Machine-learning estimates

Formula	Symmetry	Method	Result
BrCeH2O8Sc4	No. 9	ML-r2SCAN+U	highest zone-centre LO frequency 3377 cm-1
H4O4Sb2Zn	No. 51	ML-r2SCAN+rVV10 and r2SCAN	E_b (hole polaron) 175 meV
Pd5SiSr	No. 123	ML-DFT-r2SCAN	second-order elastic constant C12 108 GPa
Ag2Ni3Si4	No. 127	ML-DFT-r2SCAN	cohesive energy 4.45 eV/atom